A fitted model's guesses for known or invented materials.

[ML-HSE06 + spin-orbit coupling] In0.625Al0.1875Ga0.1875As/In0.75Al0.25As heterojunction, coherently strained to (001)-oriented In0.5625Ga0.4375As (remark: this method failed a lab check): valence band discontinuity ΔE_v (positive if higher in In0.625Al0.1875Ga0.1875As) = -0.01 eV
[ML-HSE06 + spin-orbit coupling] In0.25Al0.75Sb/In0.25Ga0.75As heterojunction, coherently strained to (001)-oriented InAs (remark: this method failed a lab check): valence band discontinuity ΔE_v (positive if higher in In0.25Al0.75Sb) = 0.14 eV
[ML-HSE06 + spin-orbit coupling] InAs0.8125Sb0.1875/InAs0.9375Sb0.0625 heterojunction, coherently strained to (001)-oriented In0.81Al0.19As (remark: this method failed a lab check): valence band discontinuity ΔE_v (positive if higher in InAs0.8125Sb0.1875) = 0.16 eV
[ML-HSE06 + spin-orbit coupling] Cd0.1875Mg0.8125S0.6875Se0.3125/GaP heterojunction, coherently strained to (001)-oriented InAs (remark: this method failed a lab check): valence band discontinuity ΔE_v (positive if higher in Cd0.1875Mg0.8125S0.6875Se0.3125) = -1.60 eV